Machine-learning estimates, not calculations

3C-SiC, vacancy-assisted Na on Si sites (with V_Si), q = -1 | ML-predicted HSE06 | hopping barrier for long-range diffusion 4.98 eV
Si3N4 (space group P63/m), Ta_int carrying total charge +1, β-phase | ML-HSE06 | migration barrier 0.98 eV
AlAs (space group F-43m), Br on interstitial sites in charge state +1, zinc-blende | ML-predicted r2SCAN | diffusion barrier 1.33 eV
CaF2, Au in interstitial configuration [+3], fluorite-type | ML-estimated r2SCAN | rate-limiting migration barrier 2.31 eV
polar orthorhombic HfO2, Fe in interstitial configuration in the 0 charge state | ML-predicted HSE06 | migration energy 1.6 eV
θ-Al2O3, Ta_Al-V_Al pair in charge state -3 | ML-r2SCAN | migration barrier 2.79 eV
CdTe (space group F-43m), mobile interstitial Be [0], zinc-blende | surrogate r2SCAN | migration barrier 0.66 eV
ZrO2, Bi_i [+5], tetragonal | ML-estimated r2SCAN | migration energy 2.84 eV
MgO, -3 state of the interstitial N atom, rock-salt | ML-r2SCAN | energy barrier for diffusion (excluding formation) 2 eV
YF3 (space group Pnma), interstitial Ta atom carrying total charge +3, orthorhombic | ML-predicted r2SCAN | migration enthalpy 1.92 eV
ZnO (space group P63mc), migration of interstitial Co, wurtzite, charge +1 | surrogate r2SCAN | long-range migration barrier 0.63 eV
rock-salt TaC, Zn_C + V_C complex | ML-predicted r2SCAN | rate-limiting migration barrier 3.97 eV
InGaAs2 (space group P-4m2), W atom at an interstitial site with charge +2, ordered zinc-blende | ML-estimated r2SCAN | migration barrier 0.98 eV
C (space group Fd-3m), Si migration by the interstitial mechanism, diamond-cubic, charge -2 | ML-predicted HSE06 | migration barrier 4.49 eV
GaSb, Zr on Ga moving with a neighbouring V_Ga [0], zinc-blende | ML-predicted HSE06 | long-range migration barrier 1.97 eV
ZnTe, diffusing Nb interstitials, q = +1, zinc-blende | ML-predicted r2SCAN | migration barrier 0.82 eV
GaN, S_int^-2, wurtzite | ML-predicted r2SCAN | long-range migration barrier 1.27 eV
BN, +1 state of Nb_int, hexagonal | ML-estimated r2SCAN | migration barrier 0.34 eV
wurtzite BeO, O-site Cl with an adjacent O vacancy [+1] | estimated r2SCAN | migration energy 5.08 eV
Ga2O3, N in interstitial configuration in the -1 charge state, β-phase | estimated r2SCAN | migration barrier 1.34 eV
In2O3, Hf interstitial carrying total charge +2, bixbyite | estimated r2SCAN | hopping barrier for long-range diffusion 1.91 eV
rhombohedral LiTaO3, Ga(i) [+3] | surrogate r2SCAN | migration barrier 1.41 eV
Sc2O3, I_O + V_O complex carrying total charge +3, bixbyite | ML-r2SCAN | energy barrier for diffusion (excluding formation) 2.22 eV
BAs, La on interstitial sites, q = +1, zinc-blende | estimated r2SCAN | energy barrier for diffusion (excluding formation) 2.16 eV